compound	symmetry	case	method	result
tetragonal Ti4Sn2Te4AsP	P-4m2	(001) facet	an ML model of the study of adsorption in HSE06 (starting from r2SCAN's structures)	adsorption energy of NH3 by HSE06 -0.62 eV
Zr16O7N17	P1	(001) surface	ML-RPBE	adsorption energy of Cl by RPBE -0.72 eV
tetragonal Ti2Ni2Si	P4_2/mnm	(101) facet	an ML model of the study of adsorption in HSE06 (starting from r2SCAN's structures)	adsorption energy of O by HSE06 -2.36 eV
cubic SnCo2O4	Fd-3m	(100) facet	an ML model of the study of adsorption in HSE06 (starting from r2SCAN's structures)	adsorption energy of S by HSE06 0.14 eV
tetragonal Ti2Ni3Ir3	P4mm	(110) facet	ML-RPBE	adsorption energy of OH by RPBE -0.95 eV
rhombohedral Y4Al12TePd3Pt4	R3m	(01-18) facet	ML-RPBE	adsorption energy of H by RPBE -0.46 eV
monoclinic BaRh3As2	C2/m	(100) facet	ML-RPBE	adsorption energy of CH3 by RPBE 0.70 eV
MgNiTi4	I41/amd	(112) surface	an ML model of the study of adsorption in HSE06+D4 (starting from r2SCAN's structures)	adsorption energy of H by HSE06+D4 -1.33 eV
Ti3ZnHf3	C2/m	(20-1) surface	ML-r²SCAN	adsorption energy of CO by r2SCAN -3.59 eV
rhombohedral Mn4Cu4Ga	R3m	(11-20) facet	ML-RPBE	adsorption energy of CO by RPBE -1.13 eV
orthorhombic BeScAlSnO6	Pna2_1	(100) facet	ML-RPBE	adsorption energy of H by RPBE -0.23 eV
Ca2Ru3O8	C2/m	(001) surface	ML-RPBE	adsorption energy of OH by RPBE 0.32 eV